crystal	functional	valence band lineup (film measured from the substrate) [eV]
P4/nmm LaOCl(001) on I41/amd ZrSiO4(110)	ML-r2SCAN+rVV10 with HSE06 band edges	1.18
I4/mmm La₂O₂Te(103)/I4₁/amd Mg₂NF(001)	ML-r2SCAN+rVV10 with HSE06 band edges	0.88
F4̄3m ScNiSb(100)/Fm3̄m CaS(100)	ML-r2SCAN+rVV10 with HSE06 band edges	2.77
Pm3̄m CsAu(110)/R3̄m YOF(0001)	ML-r2SCAN+rVV10 with HSE06 band edges	3.48
Cc Cu₂GeS₃(010)/Im3̄ CoSb₃(110)	ML-r2SCAN+rVV10 with HSE06 band edges	-0.44
I-42m Cu2ZnSiTe4(103) on Pm-3m BaSnO3(100)	ML-r2SCAN+rVV10 with HSE06 band edges	2.33
F4̄3m YPtSb(110)/Pa3̄ MgSe₂(100)	ML-r2SCAN+rVV10 with HSE06 band edges	1.58
Fm-3m SrO(100) on 6H SiC(0001)A, fit 2	ML-r2SCAN+rVV10 with HSE06 band edges	-2.77
Fm3̄m CaS(100)/Fm3̄m BaS(100)	ML-r2SCAN+rVV10 with HSE06 band edges	0.07
R3̄c AlF₃(112̄0)/F4̄3m BP(110)	ML-r2SCAN+rVV10 with HSE06 band edges	-6.67
Fm3̄m PbS(111)/I4̄2d CaGeN₂(001)	ML-r2SCAN+rVV10 with HSE06 band edges	1.10
Pa3̄ MgSe₂(110)/P6₃22 SrTa₄O₁₁(112̄0)	ML-r2SCAN+rVV10 with HSE06 band edges	2.54
Cmc2₁ Bi₂SiO₅(110)/P4₂/mnm TiO₂(100)	ML-r2SCAN+rVV10 with HSE06 band edges	0.73
Pnna BiNbO₄(010)/Fm3̄m BaS(100), lattice match 2	ML-r2SCAN+rVV10 with HSE06 band edges	-1.27
I4̄ BPO₄(100)/P4₁2₁2 SiO₂(100)	ML-r2SCAN+rVV10 with HSE06 band edges	-0.56
I4̄2d AgGaSe₂(101)/P6₃/mmc AgCoO₂(101̄0)	ML-r2SCAN+rVV10 with HSE06 band edges	0.89